Estimated by a model fitted to DFT

[ML-predicted HSE06] zinc-blende ZnSe, nearest-neighbor pair of tungsten on the zinc site and hafnium at a zinc site (remark: shallow levels aren't counted): transition level below conduction band (+1/0) = 0.29 eV
[ML-predicted HSE06] 4H-SiC, 1NN complex of the Mn_C substitutional defect with Si substituting for C (remark: shallow levels aren't counted): charge transition level (+2/+1) below the conduction band minimum = 2.46 eV
[ML-predicted HSE06] alpha-quartz SiO2, nearest-neighbour configuration of Hf occupying one Si site and one Sc atom in place of a host Si atom (remark: shallow levels aren't counted): CBM-referenced depth of ε(+1/0) = 7.15 eV
[ML-predicted HSE06] polar orthorhombic HfO2, 1NN complex of a single As atom replacing Hf with an extra H atom between lattice sites (remark: shallow levels aren't counted): charge transition level (0/-2) below the conduction band minimum = 2.01 eV
[estimated HSE06] fluorite CeO2, W_Ce substitutional defect directly beside the Hf_Ce substitutional defect (remark: shallow levels aren't counted): E_C − ε(0/-1) = 0.12 eV
[ML-HSE06] A-type La2O3, C on La's site next to Nb on La's site (remark: shallow levels aren't counted): +3/+1 level below the conduction band minimum = 1.7 eV
[ML-HSE06] h-BN (P63/mmc), V_N defect next to substitutional W on the B site (remark: shallow levels aren't counted): E_C − ε(-1/-2) = 0.22 eV
[ML-predicted HSE06] wurtzite BeO, vacancy on the Be sublattice in the first coordination shell of a single Te atom replacing O (remark: shallow levels aren't counted): distance of the +2/+1 level below the conduction band = 7.77 eV